Estimated by a model fitted to DFT

Formula & Symmetry & Case & Method & Result \\
\hline
α-quartz SiO2 & - & Hf_Si-K_Si complex & ML-predicted HSE06 & binding energy of the +1 complex 1.05 eV \\
baddeleyite-type HfO2 & - & complex of substitutional Sn on the Hf site and substitutional Be on the Hf site at nearest-neighbour separation & surrogate HSE06 & binding energy of the 0 complex 0.37 eV \\
4H-SiC & P63mc & first-neighbour pair formed by one In atom in place of a host Si atom and the O interstitial & surrogate HSE06 & stabilization energy of the pair in In_Si(-1) + O_i(0) → In_Si–O_i(-1) -0.06 eV \\
β-Ga2O3 & C2/m & Ta_Ga substitutional defect and Ta at a site normally held by Ga side by side & ML-predicted HSE06 & pair binding energy (Ta_Ga(0) + Ta_Ga(+1) → Ta_Ga–Ta_Ga(+1)) 0.45 eV \\